1. R-3m Bi2GeTe4(0001) on P63mc BeO(10-10): ML-r2SCAN+rVV10 with HSE06 band edges valence band offset E_v(Bi2GeTe4) − E_v(BeO) 3.4 eV
2. KTaO3/YxBi1−xScO3 (x = 0.5) heterojunction, coherently strained to (001)-oriented BaTiO3: an ML model of a dielectric-dependent hybrid+SOC (remark: this method failed a lab check) conduction band offset E_c(Y0.5Bi0.5ScO3) − E_c(KTaO3) 1.4 eV
3. EuTa2S6 (P-3): ML-r²SCAN (remark: without LO-TO splitting) ω_max(Γ) 400 1/cm
4. KMgF3(110)–Be(0001) interface: ML-r2SCAN+rVV10 with HSE06 band edges n-type Schottky barrier 3.5 eV